Machine-learning estimates, not calculations

Crystal & Space group & System & Method & Remark & Result \\
\hline
tetragonal ZrO$_2$ & - & diffusion of Zr-site In via Zr vacancies, 5- charge state & estimated r2SCAN & - & migration barrier 2.7 eV \\
diamond cubic Si & - & Be–Mn defect pair (Be$_{\mathrm{i}}$–Mn$_{\mathrm{Si}}$) & estimated HSE06 & - & binding energy of the complex (isolated defects minus complex) for Mn$_{\mathrm{Si}}^{×}$ + Be$_{\mathrm{i}}^{•}$ -> (Mn$_{\mathrm{Si}}$-Be$_{\mathrm{i}}$)$^{•}$ 1.27 eV \\
InGaZnO$_4$ & P2/m, monoclinic & Si–Sb defect pair (SiGa–SbGa), long-range-ordered alloy & surrogate HSE06 & - & binding energy of the complex (isolated defects minus complex) for neutral pair from neutral constituents -0.5 eV \\
zinc-blende Si$_{0.5}$Ge$_{0.5}$ & F-43m, cubic & Li–As defect pair (Li$_{\mathrm{i}}$–As$_{\mathrm{Si}}$), long-range-ordered alloy & ML-HSE06 & shallow levels aren't counted & transition level ε(2+/0) measured from the VBM 0.84 eV \\
anatase TiO$_2$ & - & Ta–La defect pair (TaTi–LaTi) & estimated HSE06 & - & binding energy of the complex (isolated defects minus complex) for La$_{\mathrm{Ti}}^{••}$ + Ta$_{\mathrm{Ti}}^{•}$ -> (La$_{\mathrm{Ti}}$-Ta$_{\mathrm{Ti}}$)$^{•••}$ -0.17 eV \\
3C-SiC & - & O–B defect pair (OSi–BSi) & ML-HSE06 & shallow levels aren't counted & transition level ε(0/-) measured from the VBM 1.85 eV \\
rutile GeO$_2$ & - & Br interstitial migration, 1- charge state & surrogate r2SCAN & - & migration barrier 0.4 eV \\
tetragonal SnO & - & Be interstitial migration, 2+ charge state & surrogate r2SCAN & - & migration barrier 0.73 eV \\
HfO2 & P21/c & N migration by the vacancy mechanism, monoclinic, on O's site, paired with a vacancy of O, charge -1 & ML-predicted HSE06 & - & migration barrier 3.2 eV \\
cubic In$_2$O$_3$ & - & vacancy–Li defect pair (VIn–LiIn) & surrogate HSE06 & shallow levels aren't counted & transition level ε(2+/+) measured from the VBM 0.2 eV \\
β-Ga$_2$O$_3$ & C2/m, monoclinic & vacancy–O defect pair (VGa–OGa) & estimated HSE06 & - & binding energy of the complex (isolated defects minus complex) for O$_{\mathrm{Ga}}^{×}$ + V$_{\mathrm{Ga}}$′′′ -> (O$_{\mathrm{Ga}}$-V$_{\mathrm{Ga}}$)′′′ 0.88 eV \\
zinc-blende InP & F-43m & interstitial H next to interstitial O & estimated HSE06 & - & binding energy of the complex (isolated defects minus complex) for p-type limit, E$_F$ = E$_v$ 0.43 eV \\
MgO & Fm-3m, cubic & Cu–Al defect pair (Cu$_{\mathrm{i}}$–Al$_{\mathrm{Mg}}$) & estimated HSE06 & shallow levels aren't counted & transition level ε(2+/0) measured from the VBM 5.28 eV \\
Si3N4 & P63/m & Se migration by the interstitial mechanism, β-phase, charge +2 & ML-r2SCAN & - & migration barrier 0.28 eV \\
GaSb & F-43m & Sn migration by the interstitial mechanism, zinc-blende, charge -2 & estimated r2SCAN & - & migration barrier 1.02 eV \\
low quartz (SiO$_2$) & - & Li–Li defect pair (Li$_{\mathrm{i}}$–Li$_{\mathrm{i}}$) & estimated HSE06 & - & binding energy of the complex (isolated defects minus complex) for neutral pair from neutral constituents 3.75 eV \\